Neural-network predictions (not first-principles results)

ML-r2SCAN+D4 run on orthorhombic ZnYCsTe3 [Cmcm], neutral tellurium vacancy defect, Te-rich finished: E_f = 2.92 eV
ML-DFT-r2SCAN run on monoclinic WCr3O6 [C2/m], neutral oxygen vacancy defect, O-rich finished: E_f = 5.10 eV
ML-DFT-r2SCAN run on Sr3CO [Pnma], neutral C vacancy, C-rich finished: E_f = 0.66 eV
ML-DFT-r2SCAN run on Cu2ZnSiTe4 [Pmn21], neutral Zn vacancy, Zn-rich finished: E_f = 0.92 eV
ML-r2SCAN+rVV10 run on trigonal Zn3SeTe2 [P3m1], neutral zinc vacancy defect, Zn-rich finished: E_f = 2.39 eV
ML-DFT-r2SCAN run on orthorhombic Ru2RaGe2 [Fddd], neutral germanium vacancy defect, Ge-rich finished: E_f = 3.57 eV
ML-DFT-r2SCAN run on monoclinic MoSc2O6 [C2/c], neutral molybdenum vacancy defect, Mo-rich finished: E_f = 12.77 eV
ML-DFT-r2SCAN run on orthorhombic FeLaGe2 [Cmcm], neutral germanium vacancy defect, Ge-rich finished: E_f = 1.40 eV
ML-DFT-r2SCAN run on orthorhombic GaLa3O6 [Cmc21], neutral gallium vacancy defect, Ga-rich finished: E_f = 7.87 eV
ML-DFT-r2SCAN run on tetragonal PdNi2Cr [P4/mmm], neutral nickel vacancy defect, Ni-rich finished: E_f = 1.54 eV
ML-DFT-r2SCAN run on trigonal WGaBiO6 [P31c], neutral oxygen vacancy defect, O-rich finished: E_f = 4.30 eV
ML-DFT-r2SCAN run on Tb6InSi2 [Immm], neutral Si vacancy, Si-rich finished: E_f = 2.77 eV
ML-DFT-r2SCAN run on CuInCr4Te8 [F-43m], neutral Cu vacancy, Cu-rich finished: E_f = 0.30 eV
ML-DFT-r2SCAN run on orthorhombic PdBe2Br6 [Pmna], neutral beryllium vacancy defect, Be-rich finished: E_f = 4.19 eV
ML-DFT-r2SCAN run on tetragonal AlAgSc2 [P4/mmm], neutral scandium vacancy defect, Sc-rich finished: E_f = 1.94 eV
ML-DFT-r2SCAN run on cubic SnZnCo2 [Fm-3m], neutral cobalt vacancy defect, Co-rich finished: E_f = -0.11 eV
ML-DFT-r2SCAN run on ZnGeSiO5 [Pc], neutral Ge vacancy, Ge-rich finished: E_f = 10.36 eV
ML-DFT-r2SCAN run on hexagonal Ir3Eu2Sb3 [P-6m2], neutral antimony vacancy defect, Sb-rich finished: E_f = 2.46 eV
ML-r2SCAN+rVV10 run on monoclinic BiInAu [C2/m], neutral indium vacancy defect, In-rich finished: E_f = 0.86 eV
ML-r2SCAN+rVV10 run on monoclinic Bi6AgS9 [C2/m], neutral bismuth vacancy defect, Bi-rich finished: E_f = -0.72 eV
ML-DFT-r2SCAN run on LaRh2Ge2 [I4/mmm], neutral Ge vacancy, Ge-rich finished: E_f = 2.68 eV
ML-DFT-r2SCAN run on orthorhombic TbCN2F [Cmcm], neutral terbium vacancy defect, Tb-rich finished: E_f = 12.18 eV
ML-DFT-r2SCAN run on tetragonal Al2Ni5B [I4/mcm], neutral boron vacancy defect, B-rich finished: E_f = 1.01 eV
ML-DFT-r2SCAN run on orthorhombic Hf5Ge4 [Pnma], neutral germanium vacancy defect, Ge-rich finished: E_f = 3.06 eV
ML-r2SCAN+rVV10 run on tetragonal ordered ZnTe0.5S0.5 [P-4m2], neutral tellurium vacancy defect, Te-rich finished: E_f = 2.91 eV
ML-DFT-r2SCAN run on tetragonal Ga4W2Ta [I4/mmm], neutral tungsten vacancy defect, W-rich finished: E_f = 0.39 eV
ML-r2SCAN+rVV10 run on NaLaO2 [C2/c], neutral O vacancy, O-rich finished: E_f = 6.74 eV
ML-DFT-r2SCAN run on orthorhombic Cr4Sc2Ge5 [Ibam], neutral germanium vacancy defect, Ge-rich finished: E_f = 1.43 eV
ML-r2SCAN+rVV10 run on tetragonal Ra4GeTe2 [I-42d], neutral tellurium vacancy defect, Te-rich finished: E_f = 4.52 eV
ML-DFT-HSE06 run on monoclinic AlLaAg2Si4O12 [C2], neutral oxygen vacancy defect, O-rich finished: E_f = 4.76 eV
ML-r2SCAN+rVV10 run on hexagonal GaCoDy3Se7 [P63], neutral selenium vacancy defect, Se-rich finished: E_f = 2.35 eV
ML-DFT-r2SCAN run on hexagonal In5PdLa3 [P-62m], neutral lanthanum vacancy defect, La-rich finished: E_f = 3.15 eV